# Neural-network predictions for possibly hypothetical materials (not calculations)

Crystal, Space group, Case, Theory, Remark, Result
Hf2MgS6Sr, C2/m, -, ML-r²SCAN+rVV10, without LO-TO splitting, top zone-centre optical mode 355 cm^-1
"SiO2/HfO2 (amorphous, oxide dipole layer with Al/Ta = 50/50, Al + Ta dose: 10.9×10¹⁴ atoms/cm²)", -, -, ML-DFT (r2SCAN), a learned potential made the glass; this method failed a lab check; the HfO2 is largely crystalline, shift in threshold voltage 0.065 V
Ag3Be2Mg3Na2Sb5, P-1, -, ML-r²SCANh, -, static dielectric constant ε0 21.7
CaBe3O4, Pmn21, (120) surface, ML-r²SCAN+rVV10, -, ionization potential 5.40 eV
La2YZn2Au2O3, P4/nmm, -, ML-hybrid DFT (HSE06), -, predicted E_gap 0.00 eV
Ba2Ga2O3Ra2Sc6Y2, I4/mmm, -, ML-DFT (r2SCAN), -, predicted E_gap 0.00 eV
Cs2Li2Se4U, C2/m, -, ML-DFT (r2SCAN), without LO-TO splitting, top zone-centre optical mode 354 cm^-1
MnNb3(101) slab, Pmma, -, ML-DFT (r2SCAN), -, E_vac − EF 3.82 eV
Sr2Ga3Sn, P6/mmm, (10-11) surface, ML-DFT (r2SCAN), -, E_vac − EF 3.20 eV
F2NaO2V, P21, Mg at the Na position, ML-r²SCAN with HSE06 band edges, further charges may be stable, (+1/0) level relative to the valence band maximum 2.72 eV
Au2PtSc5, Pbam, -, ML-DFT (r2SCAN), -, predicted E_gap 0.00 eV
Ba2FeHS14V4, P1, -, ML-r²SCAN+U, -, effective mass of holes 4.6 m_0